Estimates, from a fitted model

For each compound: ML-estimated refraction index; ML-estimated volume per atom [Å³]; ML-estimated melting temperature T_m [K]; ML-estimated bulk modulus [GPa]
Cl6H8P2Sn, 1.74, 17.5, 320, 9.7
MoO9Se2Ti, 2.14, 13.7, 920, 36.0
F4MgNi, 1.44, 11.0, 1500, 102
HoNa3O3, 1.71, 14.4, 1600, 73
HTeY, 3.10, 19.9, 1700, 70
As2Fe4MnO12, 2.13, 11.7, 1400, 129
BeSiP2, 2.97, 16.5, 2000, 105
Eu0.05Al2Be0.95O4, 1.73, 8.3, 2100, 234
CaF7O3SV, 1.46, 14.0, 530, 23.3
O18Rb8S3Sn3Sr2, 1.67, 17.4, 1300, 44.9
Mg6PtS8 (No. 225), 2.38, 18.7, 1600, 72
Rb2SeBr6, 2.29, 32, 880, 16.1
Li4N3Nb, 2.28, 10.6, 1500, 73
BiCl0.8N0.2O (No. 129), 2.37, 18.7, 900, 50
SrTi(SiO3)3 (P-6c2), 1.74, 12.7, 1700, 118
AlGeHS5Zn (No. 14), 2.20, 21, 970, 32.1
Zn0.986Te0.755Cu0.0026Sb0.2564, 3.05, 28, 1300, 50
SiO0.5S1.5, 1.96, 22, 1200, 25.0
HKNiO7P2, 1.59, 12.2, 1100, 49.3
Ca3Cr2S12Si3, 2.41, 21, 1400, 56
CoO4Ta, 2.36, 10.9, 2000, 199
AgF6Rb2Ti, 1.57, 16.7, 940, 40.4